Estimates, from a fitted model

For each compound: ML-estimated formation enthalpy [eV/atom]; ML-estimated total thermal conductivity [W/(m K)]
indium oxychloride -1.7 6.3
CrC₇O₆F₃ -1.0 3.07
ZrN2 -1.3 27.1
Ge₃O -0.55 9.3
LaH₀.₉₂I₁.₉Br₀.₁ -1.6 1.69
Ti₃Ge -0.48 12.5
TmZr [Pnma] -0.09 14.9
Fe(BrO₃)₃ -0.25 2.47
LaIr -0.65 22.4
FeSe₃ -0.30 2.56
Tl₄Ag₈Sn₂S₉ -0.29 0.224
LaTlCdSb₂ -0.60 1.03
CaNb2As4 -0.73 4.66
Ga₂FeCu -0.14 14.2
TaSi -0.51 25.3
Ga₄SiS₄ -0.75 1.92
Zr₅Cd₃ -0.17 14.5
HoIO -3.0 3.09
TbS₃ -1.6 3.15
K₂Ti₃O₇ -3.1 2.80
Pb2Al5 0.07 19.7
V₃Co₃B₄O₁₈ -2.2 4.47
NiSb₃ -0.17 21.3
PbMoS₃ [Pm-3m, #221] -0.68 1.69
TlGaO₂ -1.6 2.64
Ag₅SbSe₃I₂ -0.23 0.164
rubidium tetrachloroplatinate -1.6 0.91
Al₂₃Ce₄Ni₆ -0.52 23.8
SrErI₃O₇ -1.7 1.09
Bi₃Rh -0.16 6.2
Gd3O5 -3.7 4.53
bismuth arsenide -0.04 6.3